H4 Mo2 O20 Ti4 [P-1, #2] | ML-r²SCAN+rVV10 shifted to the HSE06 gap | Abbe number: 19.8
SnGeF6 [R-3] | ML-r²SCAN shifted to the HSE06 gap | Abbe number: 35.1
Br1 Cu1 Nd1 O6 Te2 [P2_1/c, #14] | ML-r²SCAN shifted to the HSE06 gap | Abbe number: 24.5
O7 Ti2 W1 [Pmc2_1, #26] | ML-r²SCAN+rVV10 shifted to the HSE06 gap | Abbe number: 18.1
C15H12F3Se3 [Pbca] | ML-r²SCAN+rVV10 shifted to the HSE06 gap | Abbe number: 18.2
Mg2 O8 V3 [C2/m, #12] | ML-r²SCAN+U shifted to the HSE06 gap | Abbe number: 11.6
As2 Ga2 Na2 O7 [P-3m1, #164] | ML-r²SCAN shifted to the HSE06 gap | Abbe number: 34.3
Na2CN2 (sodium cyanamide) [Ibam, #72] | ML-r²SCAN shifted to the HSE06 gap | Abbe number: 32.2
Cs2B12H12 (cesium dodecahydro-closo-dodecaborate) [Fm-3, #202] | ML-r²SCAN shifted to the HSE06 gap | Abbe number: 44.0
K5 O2 Rb1 S1 [P4/mmm, #123] | ML-r²SCAN+rVV10 shifted to the HSE06 gap | Abbe number: 12.1
ThGeO4 (thorium germanate) [I4_1md, #109] | ML-r²SCAN shifted to the HSE06 gap | Abbe number: 44.1
O3 Y1 Yb1 [Pnma, #62] | ML-r²SCAN+U shifted to the HSE06 gap | Abbe number: 61.3